crystal  symmetry  method  result
tetragonal ordered MnGa0.5Al0.5  P4/mmm, no. 123  ML-r2SCAN  N(E_F) 0.362 per eV per atom
cubic TaCu4Pt  F-43m, no. 216  ML-r2SCAN  RMS Fermi velocity 3.32 ×10⁵ m/s
La2PdCu6Ga3  P2/m  ML-r2SCAN  minimum plasma energy ħω_p 3.47 eV
hexagonal ordered CdSe0.75S0.25  P6_3mc, no. 186  ML-r2SCAN+rVV10  hole effective mass along the c axis 1.97 m_0